Surrogate-model predictions

* Al(111) [Fm-3m] on a RbAgO(101) [I4/mmm] substrate: surrogate r2SCAN+rVV10 (remark: this method failed a lab check: work of separation) work of interfacial separation 0.39 J/m^2